ML estimates for materials that may not exist (not first-principles results):

Compound, Symmetry, Case, Theory, Remark, Result
film of SnSe(100) [Pnma] on GaS(0001) [P63/mmc], -, -, ML-r2SCAN+rVV10, this method failed a lab check, W_sep 0.3 J/m2
Ti2C, Pbcn, (100) surface, ML-r2SCAN meta-GGA, -, surface formation energy 2.6 J/m2